Surrogate-model predictions for known or invented materials.

Crystal  Space group  System  Theory  Remark  Result
monoclinic Li₂₃TlP₈O₃₂  Cm  -  ML-HSE06  -  ρ 2.89 g/cm³
C22H34N2Ni2O20  P-1  -  ML-HSE06  -  bandgap calculated with spin–orbit coupling (SOC) 3.86 eV
NiAl (110)–LiTaO₃ (112̄0) interface  -  -  ML-r2SCAN+rVV10  this method failed a lab check  equilibrium contact angle 112 deg
orthorhombic Cs₄AtCl₃  Cmmm  -  ML-r2SCAN+rVV10 shifted to the HSE06 gap  -  refractive index n (λ = 589 nm) 1.67
cubic NaYRuH₆  F4̄3m  at 300 K  ML-r²SCAN  -  median speed of heat-carrying phonons 3.13 km/s
Ba2ZrIn4  I4/mmm  -  ML-r²SCAN  -  unscreened Drude plasma energy 2.86 eV
VIn5  Cmmm  -  ML-r²SCAN  -  magnetic transition temperature from mean-field theory (MFT) 592 K
cubic Ba₂FeCu  Pm3̄m  -  ML-r²SCAN  -  R at the reflectance dip 41.8 %
Fr4K4CaTe6As4At4  P-1  -  ML-r2SCAN+rVV10  -  predicted direct gap Eg^dir 1.45 eV
SnTaNbO6  P-1  -  ML-r²SCAN  -  ΔE(VB1–VB2) 0.871 eV
monoclinic AgIrBr₂F₄  C2/m  -  ML-r²SCAN  -  atomic volume 19.0 A^3/atom
trigonal CaYZn₂Si₄Rh₂  P3̄  -  ML-r²SCAN  -  ρ 5.46 g/cm³